Surrogate-model predictions

Rh(111)/Mo$_2$N(001) (anti-anatase type) stack by ML-r²SCAN+rVV10 (remark: this method has passed no lab check, and failed one on pairs that react) -> interfacial cleavage energy 4.15 J/m²
cubic Bi$_2$Ir$_2$O$_7$(100) on top of rhombohedral RhF$_3$(10-14) by ML-r²SCAN+rVV10 (remark: this method failed a lab check: work of separation) -> work of separation (WoS) 1.82 J/m²
P-3m1 PtSe2(0001) on C2/m Lu2Si2O7(110) by ML-r²SCAN+rVV10 (remark: this method failed a lab check: work of separation) -> work of separation (WoS) 0.41 J/m²
P4/nmm TaMoN(001) on Fm-3m Ir(100) by ML-r²SCAN+rVV10 -> work of separation (WoS) 3.34 J/m²
Fm-3m ErSb(100) on Fm-3m YH2(111) by ML-r²SCAN+rVV10 -> work of separation (WoS) 1.35 J/m²
Pm-3m Ti3AlC(111) on Pnma Ni3B(010) by ML-r²SCAN+rVV10 -> work of separation (WoS) 5.37 J/m²
tetragonal Pd$_4$Se(100) on top of trigonal ThCu$_2$P$_2$(10-11) by ML-r²SCAN+rVV10 (remark: this method failed a lab check: work of separation) -> work of separation (WoS) 2.7 J/m²
hexagonal Ru(0001) on top of orthorhombic PtF$_4$(100) by ML-r²SCAN+rVV10 (remark: this method failed a lab check: work of separation) -> work of separation (WoS) 2.13 J/m²
tetragonal V$_3$B$_2$(100) on top of cubic TaRuSb(110) by ML-r²SCAN+rVV10 (remark: this method failed a lab check: work of separation) -> work of separation (WoS) 3.88 J/m²
Fm-3m ScB12(110) on Fm-3m TiC(100) by ML-r²SCAN+rVV10 -> work of separation (WoS) 3.71 J/m²
P-3m1 Ti2O(0001) on R32 Ni3Se2(10-11) by ML-r²SCAN+rVV10 -> work of separation (WoS) 3.48 J/m²
AgMg(110)/Ti-terminated TiB$_2$(0001) (aluminium diboride type) stack by ML-r²SCAN+rVV10 (remark: this method has passed no lab check, and failed one on pairs that react) -> interfacial cleavage energy 3.2 J/m²